Estimated by a model fitted to DFT

o-HfO2 (Pca2_1), As_Hf–Cu_i center; surrogate HSE06; complex binding energy (isolated defects minus complex) for neutral pair from neutral constituents 3.09 eV
Si-I, Cr_Si–H_i center; estimated HSE06; complex binding energy (isolated defects minus complex) for Cr_Si^{0} + H_i^{+1} → (Cr_Si–H_i)^{+1} 1.05 eV
hexagonal GaN, Cd_Ga–Te_N center; ML-estimated HSE06; complex binding energy (isolated defects minus complex) for Fermi level at the valence band maximum 1.34 eV
4H-SiC, Al_Si–N_C center; surrogate HSE06; complex binding energy (isolated defects minus complex) for Al_Si^{-1} + N_C^{+1} → (Al_Si–N_C)^{0} 0.96 eV
2H-MoS2 (P6_3/mmc), Ge_Mo–K_i center; surrogate HSE06; complex binding energy (isolated defects minus complex) for Fermi level in the middle of the gap 0.96 eV
HfSiO4 (I4_1/amd), K_Hf–H_i center; ML-predicted HSE06; complex binding energy (isolated defects minus complex) for K_Hf^{-3} + H_i^{-1} → (K_Hf–H_i)^{-4} -0.66 eV
anatase TiO2, N_O–Fe_i center; surrogate HSE06; complex binding energy (isolated defects minus complex) for neutral pair from neutral constituents 2.17 eV
beta-Si3N4 (P63/m), Ta on Si's site next to interstitial O; surrogate HSE06; complex binding energy (isolated defects minus complex) for neutral pair from neutral constituents 2.88 eV
zinc-blende ZnS (F-43m), As on Zn's site next to Sb on Zn's site; estimated HSE06; complex binding energy (isolated defects minus complex) for Fermi level at the conduction band minimum 0.01 eV
alpha-Al2O3 (R-3c), Ca on Al's site next to interstitial F; surrogate HSE06; complex binding energy (isolated defects minus complex) for Ca_Al^{-1} + F_i^{0} → (Ca_Al–F_i)^{-1} 0.83 eV
fluorite CeO2, B_Ce–F_O center; estimated HSE06; complex binding energy (isolated defects minus complex) for B_Ce^{0} + F_O^{+1} → (B_Ce–F_O)^{+1} 0.47 eV
quartz (SiO2) (P3_221), Sr_Si–H_i center; estimated HSE06; complex binding energy (isolated defects minus complex) for neutral pair from neutral constituents 6.11 eV
diamond (C), Mg_C–Co_i center; ML-estimated HSE06; complex binding energy (isolated defects minus complex) for Mg_C^{0} + Co_i^{+1} → (Mg_C–Co_i)^{+1} 2.75 eV
wurtzite ZnO (P6_3mc), As_O–Cu_Zn center; surrogate HSE06; complex binding energy (isolated defects minus complex) for As_O^{+1} + Cu_Zn^{+1} → (As_O–Cu_Zn)^{+2} 1.29 eV
wurtzite AlN (P6_3mc), pair made of a substitutional As impurity at the Al site and a vanadium interstitial defect; ML-HSE06; complex binding energy (isolated defects minus complex) for Fermi level in the middle of the gap 0.67 eV
ordered Hf0.5Zr0.5O2 (Pc), Al_Hf–W_Hf center, ordered alloy; ML-HSE06; complex binding energy (isolated defects minus complex) for Al_Hf^{-1} + W_Hf^{+2} → (Al_Hf–W_Hf)^{+1} 0.68 eV
cubic AlAs, Nb_Al–Na_i center; estimated HSE06; complex binding energy (isolated defects minus complex) for Nb_Al^{+1} + Na_i^{+1} → (Nb_Al–Na_i)^{+2} -0.17 eV
ZnTe (F-43m), Hf_Zn–Na_i center; ML-predicted HSE06; complex binding energy (isolated defects minus complex) for Fermi level in the middle of the gap -0.47 eV
h-BN, Ca_B–O_N center; ML-HSE06; complex binding energy (isolated defects minus complex) for Ca_B^{-1} + O_N^{0} → (Ca_B–O_N)^{-1} 3.06 eV
CuAu-I ordered In0.5Ga0.5As (P-4m2), B_In–Y_In center, ordered alloy; ML-predicted HSE06; complex binding energy (isolated defects minus complex) for Fermi level at the valence band maximum 0.11 eV
α-quartz GeO2, B_Ge–Ga_O center; estimated HSE06; complex binding energy (isolated defects minus complex) for B_Ge^{-1} + Ga_O^{0} → (B_Ge–Ga_O)^{-1} 1.28 eV
monoclinic ZrO2, C_Zr–O_i center; ML-predicted HSE06; complex binding energy (isolated defects minus complex) for C_Zr^{-2} + O_i^{-2} → (C_Zr–O_i)^{-4} 0.33 eV
monoclinic Ga2O3, Na_i–O_i center; ML-predicted HSE06; complex binding energy (isolated defects minus complex) for Fermi level at the host's own trapped hole's level -0.17 eV
ZrSiO4 (I41/amd), Mg on Zr's site next to Ni on Zr's site; surrogate HSE06; complex binding energy (isolated defects minus complex) for Fermi level in the middle of the gap -1.03 eV